# Learned estimates of DFT results for possibly hypothetical materials

[ML-r2SCAN+rVV10 with HSE06 band edges] P21/m MoTe2(001) on Pmn21 AgCu2PS4(110), fit 3 (remark: this method failed a lab check): electron barrier = 1.80 eV
[ML-r2SCAN+rVV10 with HSE06 band edges] film of YIr2(100) [Fd-3m] on GaPO4(10-10) [P3121], lattice match 2 (remark: this method failed a lab check): electron barrier = 0.76 eV
[ML-r2SCAN+rVV10 with HSE06 band edges] film of NbPd3(001) [I4/mmm] on MgTa2O6(100) [P42/mnm] (remark: this method failed a lab check): electron barrier = 0.62 eV
[ML-r2SCAN+rVV10 with HSE06 band edges] Cmcm ZrSi(111) on P21/c Pb2O3(100) (remark: this method failed a lab check): electron barrier = 0.37 eV
[ML-r2SCAN+rVV10 with HSE06 band edges] film of MgCu2(111) [Fd-3m] on SiC2N4(100) [Pn-3m] (remark: this method failed a lab check): electron barrier = 2.58 eV
[ML-r2SCAN+rVV10 with HSE06 band edges] film of Pt(111) [Fm-3m] on LaCuOSe(100) [P4/nmm] (remark: this method failed a lab check): electron barrier = 1.97 eV
[ML-r2SCAN+rVV10 with HSE06 band edges] film of Dy(10-10) [P63/mmc] on CaMg2N2(0001) [P-3m1] (remark: this method failed a lab check; 4f levels left out): electron barrier = 1.30 eV
[ML-r2SCAN+rVV10 with HSE06 band edges] film of Ir2P(111) [Fm-3m] on InTaO4(010) [P2/c] (remark: this method failed a lab check): electron barrier = 2.04 eV
[ML-r2SCAN+rVV10 with HSE06 band edges] Im-3m Ta(100) on P3121 BaZnO2(0001), fit 2 (remark: this method failed a lab check): electron barrier = 0.46 eV
[ML-r2SCAN+rVV10 with HSE06 band edges] P213 CoSi(111) on P63/m AcBr3(10-10) (remark: this method failed a lab check): electron barrier = 1.81 eV
[ML-r2SCAN+rVV10 with HSE06 band edges] film of C(0001) [P63/mmc] on Dy2O3(110) [Ia-3] (remark: this method failed a lab check; 4f levels left out): electron barrier = 4.00 eV
[ML-r2SCAN+rVV10 with HSE06 band edges] P-3m1 Ta2C(0001) on Cmcm CaSO4(001) (remark: this method failed a lab check): electron barrier = 3.05 eV
[ML-r2SCAN+rVV10 with HSE06 band edges] P63/mmc Tb(10-10) on I4/mmm Sr3Ti2O7(001), fit 2 (remark: this method failed a lab check; 4f levels left out): electron barrier = -0.02 eV
[ML-r2SCAN+rVV10 with HSE06 band edges] film of Ti2GaC(0001) [P63/mmc] on Mg2NF(001) [I41/amd] (remark: this method failed a lab check): electron barrier = 0.84 eV
[ML-r2SCAN+rVV10 with HSE06 band edges] film of LaZn(110) [Pm-3m] on CdSnP2(100) [I-42d] (remark: this method failed a lab check): electron barrier = 0.17 eV
[ML-r2SCAN+rVV10 with HSE06 band edges] film of ScB12(100) [Fm-3m] on Si2N2O(110) [Cmc21] (remark: this method failed a lab check): electron barrier = 3.65 eV
[ML-r2SCAN+rVV10 with HSE06 band edges] film of ThN(100) [Fm-3m] on SiO2(101) [P41212] (remark: this method failed a lab check): electron barrier = 2.08 eV
[ML-r2SCAN+rVV10 with HSE06 band edges] film of Au(110) [Fm-3m] on BAs(110) [F-43m] (remark: this method failed a lab check): electron barrier = 1.38 eV
[ML-r2SCAN+rVV10 with HSE06 band edges] film of ThP(100) [Fm-3m] on Y3TaO7(010) [C2221], lattice match 2 (remark: this method failed a lab check): electron barrier = 0.78 eV
[ML-r2SCAN+rVV10 with HSE06 band edges] film of Mo2N(101) [I41/amd] on LaBO3(100) [Pnma], lattice match 4 (remark: this method failed a lab check): electron barrier = 2.31 eV
[ML-r2SCAN+rVV10 with HSE06 band edges] film of Ag(111) [Fm-3m] on PbTe(100) [Fm-3m] (remark: this method failed a lab check): electron barrier = -0.37 eV
[ML-r2SCAN+rVV10 with HSE06 band edges] film of CoAl(110) [Pm-3m] on CaO(100) [Fm-3m], lattice match 2 (remark: this method failed a lab check): electron barrier = 2.69 eV
[ML-r2SCAN+rVV10 with HSE06 band edges] film of NiSi2(110) [Fm-3m] on CsPbF3(100) [Pm-3m] (remark: this method failed a lab check): electron barrier = 2.02 eV
[ML-r2SCAN+rVV10 with HSE06 band edges] film of Lu(0001) [P63/mmc] on HfS2(0001) [P-3m1] (remark: this method failed a lab check): electron barrier = 0.23 eV